Approximate values: calculated results with some random noise added.

In approximate r2SCAN, the energy relative to the main interface site (in place of Si, in the third atomic layer of Si) associated with the Ge/Si(110) heterojunction with Zn on an interfacial Ge or Si site (1.59×10¹⁴/cm²) is 0.72 eV.
For Si0.75Ge0.25 on (001) Si with Sb substitution for either Ge or Si at the interface (1.69×10¹⁴/cm²) (remark: the alloy is an ordered stand-in), approximate r2SCAN gives the energy relative to the main interface site (in place of Si, in the sixth atomic layer of Si) as about 0.03 eV.
Using approximate r2SCAN, we find that the energy relative to the main interface site (in place of In, in the third atomic layer of InP) for Fe replacing Ga or In at the interface of In0.5Ga0.5As grown on InP(001) (1.43×10¹⁴/cm²) is about -0.01 eV.
Here the energy relative to the main interface site (in place of Ga, in the interior of GaAs) for Be replacing Al or Ga at the interface of Al0.25Ga0.75As grown on GaAs(001) (1.56×10¹⁴/cm²) is given by approximate r2SCAN as about 0.0 eV.
For F_i at the In0.5Ga0.5As/InP(001) heterointerface (1.43×10¹⁴/cm²), the approximate r2SCAN energy relative to the main interface site (as an interstitial, in the interface) is about 0.0 eV.
The table lists the approximate r2SCAN energy relative to the main interface site (in place of Si, in the interior of Si0.5Ge0.5) for the Si0.5Ge0.5/Si(110) heterojunction with Br incorporated interstitially at the interface (1.19×10¹⁴/cm²) (remark: another sort of site lies lower; the alloy is an ordered stand-in) as -0.16 eV.
As for Te_Ge or Te_Si at the interface between Si and the Si0.75Ge0.25(001) substrate (1.66×10¹⁴/cm²) (remark: the alloy is an ordered stand-in), the energy relative to the main interface site (in place of Ge, in the second atomic layer of Si0.75Ge0.25) with approximate r2SCAN comes out at 0.0 eV.
System: Be replacing Al or Ga at the interface of AlAs grown on GaAs(001) (1.56×10¹⁴/cm²); functional: approximate HSE06; energy relative to the main interface site (in place of Al, in the interior of AlAs): about 0.35 eV.
Applied to the Ge/Si(111) heterojunction with Be on an interfacial Ge or Si site (1.95×10¹⁴/cm²), approximate r2SCAN gives the energy relative to the main interface site (in place of Ge, in the interior of Ge) as about -0.16 eV.
We report the approximate r2SCAN energy relative to the main interface site (in place of In, in the first atomic layer of InP) for Mg replacing Al or In at the interface of In0.5Al0.5As grown on InP(001) (1.43×10¹⁴/cm²) as 0.0 eV.
Within approximate r2SCAN, the energy relative to the main interface site (in place of Si, in the interior of Si) for Al in place of Ge or Si at the interface of Si0.5Ge0.5 on Si(111) (1.95×10¹⁴ per cm²) (remark: the alloy is an ordered stand-in) comes to 0.37 eV.
Within the approximate HSE06 approximation, the energy relative to the main interface site (in place of Si, in the third atomic layer of Si0.25Ge0.75) for substitutional Te on Ge or Si sites at the Ge/Si0.25Ge0.75(001) interface (1.59×10¹⁴/cm²) (remark: the alloy is an ordered stand-in) takes the value about 0.02 eV.
